These calculated values have been blurred a little, so none is exact

Task: estimate the approximate HSE result for the Cl_{O}-O_{i} complex in sapphire (aluminium oxide).
Answer: (+/-) CTL above the VBM 3.88 eV

Q: What does approximate HSE give for the Mg_{Zr}-N_{O} complex in monoclinic zirconium oxide (No. 14) (remark: Mg_Zr–N_O(+5) has rearranged away from the named sites; Mg_Zr–N_O(+5) may not be converged)?
A: The (5+/3+) CTL above the VBM is 0.73 eV.